Estimates, from a fitted model

# ML-estimated formation enthalpy [eV per atom]; ML-estimated bulk modulus K [GPa]; ML-estimated atomic volume [Å³]; ML-estimated Young's modulus [GPa]; ML-estimated highest phonon frequency [cm⁻¹]
Ca6 Co2 Cu2 Eu1 Sn7, -0.56 53 25 75 237
Tl2O2, -0.78 59 17.6 48 445
Al0.9NbCu1.1, -0.30 164 14.7 230 402
Ge1 Na4 O8 Sn1 Zr1, -2.37 80 12.9 110 769
Tl11B3S10, -0.41 19.8 26 21 774
Ba2 Cu2 Ge2 Nd2 O11, -2.56 110 13.3 150 755
C3 Re7, -0.09 398 11.7 490 494
Er2 O12 W3, -2.75 73 14.3 90 976
ZrAl2.54Zn0.46, -0.54 103 17.2 190 339
Nd2SeO6, -2.66 125 13.7 130 824
Ag2 C2 (Immm), 0.61 74 15.5 79 1450
Eu1 O6, -1.11 28.6 14.5 38 1251
Se2 Te1, -0.03 19.2 28 37 212
Cu2 Se5, -0.08 43.6 21 51 243
Al6 Ba3 Cu8 Sn1 Te18, -0.65 34.7 29 48 321
Gd2 Mn1 O6 Zn1 (C2/m), -2.89 176 11.4 180 653
Cl8 Dy2 Pd1, -2.01 21.5 26 27 362
gold dioxide (AuO2), 0.06 77 12.8 90 727
Al1 Cs1 Mo2 S8, -0.84 16.0 27 22 581
As1 N1 Sr3, -1.07 55 26 90 324
Al1 Si3, 0.02 88 18.2 120 476
Na2Ga6Cl2O17, -1.50 65 12.5 79 1148
Mo0.9W0.1N0.94, -0.49 360 10.1 500 624
Ba2AlPt9, -0.60 156 18.6 170 258
CdSe2PbO6, -1.13 44.6 15.6 54 780
As2 O3 S2, -0.87 14.9 18.4 26 812
Ga2 Li1, -0.25 51 17.1 61 323
Li1 Nb1 O5 Ti1, -2.96 111 11.9 160 899
Sr5As8, -0.97 45.0 28 67 243
Ti1 W2, -0.02 245 16.5 270 348
Bi1 F1 Te1, -1.13 35.5 26 34 228
Mn2 S1, -0.52 86 13.9 140 366